Estimated by a model fitted to DFT

estimated r2SCAN+rVV10 run on hexagonal BN(0001) with a Cr2AlC(0001) overlayer (remark: this method failed a lab check: work of separation) finished: work of separation = 0.98 J/m²
estimated r2SCAN+rVV10 run on Cr(111) with a V(100) overlayer finished: work of separation = 4.09 J/m²
estimated r2SCAN+rVV10 run on P-3m1 HfS2(0001) on Fm-3m NaI(110) finished: work of separation = 0.2 J/m²
estimated r2SCAN+rVV10 run on RbGeI3(110) with a K3AuO(110) overlayer finished: work of separation = 0.22 J/m²
estimated r2SCAN+rVV10 run on Pm-3m LaSn3(100) on Pm-3m RbAu(110) (remark: this method failed a lab check: work of separation) finished: work of separation = 0.83 J/m²
estimated r2SCAN+rVV10 run on HoMg(100) with a LaRh(111) overlayer finished: work of separation = 1.98 J/m²
estimated r2SCAN+rVV10 run on FePt(100) with an In(101) overlayer finished: work of separation = 2.95 J/m²
estimated r2SCAN+rVV10 run on PdP2O6(010) with a ThGe(100) overlayer (remark: this method failed a lab check: work of separation) finished: work of separation = 1.4 J/m²
estimated r2SCAN+rVV10 run on trigonal Pr2O3(0001) with a NaInS2(10-11) overlayer finished: work of separation = 0.7 J/m²
estimated r2SCAN+rVV10 run on Pt(100) with a SrHg(111) overlayer finished: work of separation = 3.12 J/m²
estimated r2SCAN+rVV10 run on Ni3Sn4(001) with a Pt2Si(101) overlayer finished: work of separation = 2.22 J/m²
estimated r2SCAN+rVV10 run on cubic ZnS(111)A with a Ti(0001) overlayer (remark: this method failed a lab check: work of separation) finished: work of separation = 2.1 J/m²
estimated r2SCAN+rVV10 run on TaN(10-10) [P-6m2] with a ScS(100) overlayer finished: work of separation = 1.9 J/m²
estimated r2SCAN+rVV10 run on Sr2SnS4(100) with a TbHg(110) overlayer (remark: this method failed a lab check: work of separation) finished: work of separation = 1.67 J/m²
estimated r2SCAN+rVV10 run on PbS(110) with a ScB12(110) overlayer (remark: this method failed a lab check: work of separation) finished: work of separation = 1.84 J/m²
estimated r2SCAN+rVV10 run on TlBiS2(10-14) with a FeNi3(110) overlayer (remark: this method failed a lab check: work of separation) finished: work of separation = 2.59 J/m²
estimated r2SCAN+rVV10 run on ZrW2(111) with a TmIn3(111) overlayer finished: work of separation = 3.74 J/m²
estimated r2SCAN+rVV10 run on Si2N2O(110) with a LaPb3(110) overlayer (remark: this method failed a lab check: work of separation) finished: work of separation = 1.73 J/m²
estimated r2SCAN+rVV10 run on K2Pt(111) with a NiAl(111) overlayer (remark: this method failed a lab check: work of separation) finished: work of separation = 1.7 J/m²
estimated r2SCAN+rVV10 run on R-3m GeSb2Te4(0001) on P-3m1 HfS2(0001) finished: work of separation = 0.25 J/m²
estimated r2SCAN+rVV10 run on CuInS2(110) with a FePt(001) overlayer (remark: this method failed a lab check: work of separation) finished: work of separation = 2.31 J/m²
estimated r2SCAN+rVV10 run on YP(100) with a Cr2AlC(0001) overlayer finished: work of separation = 2.83 J/m²
estimated r2SCAN+rVV10 run on HfS2(0001) with a PdCoO2(01-12) overlayer (remark: this method failed a lab check: work of separation) finished: work of separation = 0.61 J/m²
estimated r2SCAN+rVV10 run on PdTe2(0001) with a Ta4N5(001) overlayer finished: work of separation = 1.29 J/m²